Within ML-r²SCAN+rVV10, C8H20N10Ni in No. 14 is found to have a m_h of 8.7 mₑ. Na2Zn2(C2Se4)3·2H2O in No. 14 was studied in ML-r²SCAN+rVV10, where its m_h equals 2.87 mₑ. Within ML-r²SCAN+rVV10, C6H20SbGaO in P-1 is found to have a m_h of 8.1 mₑ. Cs3Sr3Mo2PO13 in P-1 was studied in ML-DFT-r2SCAN, where its m_h equals 20.3 mₑ.